compound	functional	Schottky barrier Φn [eV]
Ir(001) on YVO4(110) (zircon structure)	ML-r²SCAN+rVV10 with HSE06 band edges	0.75